Estimates, from a fitted model

For each compound: ML-estimated ΔH_f [eV atom⁻¹]; ML-estimated melting temperature T_m [K]; ML-estimated Young's modulus [GPa]; ML-estimated Debye temperature [K]; ML-estimated mean atomic volume [Å³ per atom]
Cs2PdC6N6 [P-31m]: 0.05 439 11.0 134 22.8
NdFe4P6O21: -2.45 1339 114 508 11.98
KNiI3: -0.84 842 19.1 126 34.1
V2MoO7: -2.25 1312 85 387 13.26
Co6O5Cl2: -1.22 1416 86 336 12.92
Zn5W4Br2O12: -1.81 1573 96 282 14.84
LaP5O14: -2.67 1066 70 420 13.48
NdIO: -2.98 1691 56 203 25.3
Rh0.1675Ir0.5025S2: -0.48 1434 192 395 16.62
KLaCl4: -2.63 977 29.1 216 28.3
MnN2: 0.06 1170 143 490 10.95
Co2SiTa: -0.50 1921 255 387 12.42
cubic Mo3Ru [Pm-3n]: 0.02 2162 306 408 15.18
LaCoNi: -0.21 1086 66 198 17.56
K2Se5: -0.63 623 24.8 173 29.8
SbF5: -2.26 374 34.3 234 15.06
MnCu2O3 [P-3m1]: -1.21 1338 97 363 10.70
TeI2: -0.09 544 19.4 113 40.2
Gd2Pt17: -0.37 2096 192 240 16.37
MgP: -0.68 1467 93 462 19.67
CeOs2 [Fd-3m]: -0.26 2116 140 192 18.58
InCl2: -1.19 525 17.7 144 29.2
Ho2Pt2O7: -2.24 2052 232 398 11.88
Y2CdO4: -3.18 2206 138 399 14.94
CdF: -1.77 890 52 222 16.32
Ga2Pt3O9: -1.14 1522 222 426 10.73
EuSb2O6: -2.23 1699 153 405 13.40
Co2O3: -1.27 1777 295 619 8.95
Ge3Ag2: 0.09 657 70 230 18.71
CrO12Yb6: -3.38 2112 165 379 12.94
NaH0.93F0.07: -0.48 832 42.3 502 14.01
Na6Mg4Zn3Mo3O19: -2.25 1239 88 417 13.10